ML-DFT (r2SCAN) gives Ag2ZnSiS4 in I-4 an effective mass of electrons along the crystallographic c axis of 0.237 m₀.

ML-r²SCAN+U gives Rb2K2PoO6 in C2/m an effective mass of electrons along the crystallographic c axis of 1.17 m₀.

ML-DFT (r2SCAN) gives K2NaZn2F7 in I4/mmm an effective mass of electrons along the crystallographic c axis of 0.60 m₀.

ML-r²SCAN+rVV10 predicts that NaMg2InTe4 in I-42m has an effective mass of electrons along the crystallographic c axis of 0.285 m₀.

ML-DFT (r2SCAN) predicts that RbIn3Mo2O8(OH)6 in R-3m has an effective mass of electrons along the crystallographic c axis of 7.4 m₀.

ML-r²SCAN+rVV10 predicts that K4ZnGaSiSe6 in P21 has an effective mass of electrons along the crystallographic c axis of 0.77 m₀.

ML-r²SCAN+rVV10 gives Y3Tl3HgPb2Cl18 in P2 an effective mass of electrons along the crystallographic c axis of 2.53 m₀.

ML-DFT (r2SCAN) predicts that La4Ti3O12 in P-3 has an effective mass of electrons along the crystallographic c axis of 7.4 m₀.

ML-r²SCAN+U predicts that Rb2V3CdOF17 in P3m1 has an effective mass of electrons along the crystallographic c axis of 31 m₀.

ML-DFT (r2SCAN) predicts that CdClF in P4/nmm has an effective mass of electrons along the crystallographic c axis of 0.37 m₀.

ML-DFT (r2SCAN) gives LiAgF4 in C2/m an effective mass of electrons along the crystallographic c axis of 1.73 m₀.

ML-DFT (r2SCAN) gives KAg2VS4 in I-42m an effective mass of electrons along the crystallographic c axis of 1.55 m₀.

ML-DFT (r2SCAN) predicts that Dy(OH)3 in P63/m has an effective mass of electrons along the crystallographic c axis of 0.52 m₀.

ML-DFT (r2SCAN) predicts that CaInF5 in C2/c has an effective mass of electrons along the crystallographic c axis of 0.61 m₀.

ML-DFT (r2SCAN) gives LiGaAl4Se8 in P-42m an effective mass of electrons along the crystallographic c axis of 0.47 m₀.

ML-DFT (r2SCAN) gives Ta2In7S5Br6Cl in C2/c an effective mass of electrons along the crystallographic c axis of 1.19 m₀.

ML-DFT (r2SCAN) gives K2Hf(BO3)2 in R-3m an effective mass of electrons along the crystallographic c axis of 1.23 m₀.

ML-DFT (r2SCAN) predicts that Ba3BP3O12 in Ibca has an effective mass of electrons along the crystallographic c axis of 0.56 m₀.

ML-r²SCAN+U+rVV10 gives ZnMn3O8 in R-3m an effective mass of electrons along the crystallographic c axis of 4.7 m₀.

ML-r²SCAN+rVV10 gives Sr2Ag2SbP in P-6m2 an effective mass of electrons along the crystallographic c axis of 0.77 m₀.

ML-r²SCAN+rVV10 predicts that HoAl3Cl12 in P3112 has an effective mass of electrons along the crystallographic c axis of 22.6 m₀.

ML-r²SCAN+rVV10 gives Ba4TeS3 in Cmmm an effective mass of electrons along the crystallographic c axis of 0.43 m₀.

ML-DFT (r2SCAN) predicts that HgK2HfS4 in I-42m has an effective mass of electrons along the crystallographic c axis of 0.53 m₀.

ML-r²SCAN+rVV10 gives C14H15SO2 in Aea2 an effective mass of electrons along the crystallographic c axis of 4.7 m₀.

ML-r²SCAN+rVV10 gives K4TeS in P4/mmm an effective mass of electrons along the crystallographic c axis of 0.36 m₀.

ML-DFT (r2SCAN) predicts that Ba2GdVO6 in R-3 has an effective mass of electrons along the crystallographic c axis of 0.81 m₀.

ML-DFT (r2SCAN) gives InCuCeS3 in Cmcm an effective mass of electrons along the crystallographic c axis of 26.3 m₀.

ML-DFT (r2SCAN) predicts that LiBaLa3Te6 in P-1 has an effective mass of electrons along the crystallographic c axis of 0.63 m₀.

ML-DFT (r2SCAN) gives La7HoTi7Ga8O45 in P-31c an effective mass of electrons along the crystallographic c axis of 11.9 m₀.

ML-r²SCAN+U predicts that NaCoSnO4 in Imma has an effective mass of electrons along the crystallographic c axis of 0.97 m₀.

ML-r²SCAN+rVV10 gives KNaCa2Br6 in R3 an effective mass of electrons along the crystallographic c axis of 0.38 m₀.

ML-r²SCAN+rVV10 gives CsLiCu2Cl4 in I222 an effective mass of electrons along the crystallographic c axis of 0.68 m₀.